Estimates for ideal, clean interfaces

According to ML-predicted r²SCAN+rVV10, tetragonal SrCu2O2(100)/rhombohedral MoS2(0001) has a work of separation of 0.72 J/m².
At the ML-predicted r²SCAN+rVV10 level, CoAl(110) in contact with Sr-terminated SrHfO3(101) (orthorhombic perovskite structure) (remark: this method failed a lab check: a work of adhesion's change between two substrates) shows a work of separation of 1.24 J/m².
According to ML-predicted r²SCAN+rVV10, bcc Nb(110)/MAX-phase V2GaC(0001) has a work of separation of 4.97 J/m².
At the ML-predicted r²SCAN+rVV10 level, fcc Au(100)/anti-Ruddlesden-Popper Ca4P2O(001) (remark: this method failed a lab check: work of separation) shows a work of separation of 1.46 J/m².
According to ML-predicted r²SCAN+rVV10, tetragonal TiAl(110)/rhombohedral NaLuS2(10-14) (remark: this method failed a lab check: work of separation) has a work of separation of 1.48 J/m².
According to ML-predicted r²SCAN+rVV10, cubic InP(111)A/trigonal La2O2S(0001) has a work of separation of 1.08 J/m².
According to ML-predicted r²SCAN+rVV10, orthorhombic Ru5Si3(010)/L12 NbRh3(100) has a work of separation of 4.83 J/m².
At the ML-predicted r²SCAN+rVV10 level, hexagonal Ru(0001)/hexagonal Zr5Ge3(10-10) shows a work of separation of 4.49 J/m².